A fitted model's guesses for materials that may not exist (not calculations):

crystal, symmetry, case, functional, remark, result
β-Ga2O3(010)–Ti5Sn3 interface, -, -, ML-DFT (r2SCAN), -, interfacial energy per unit area (γ_int) -1.5 J/m2
SrTi4Nb3ZnIn, "Fm-3m, no. 225", (110)-oriented surface, ML-DFT (r2SCAN), -, E_vac − EF 3.5 eV
NaLu2CuSe4, "R3m, no. 160", -, ML-r²SCAN+rVV10, -, CBM effective mass 0.6 mₑ
HfO2, Pca21, "Al on Hf's site, in the growth that favours it most", ML-r²SCAN with HSE06 band edges, further charges may be stable, formation energy with the Fermi level at midgap 0.9 eV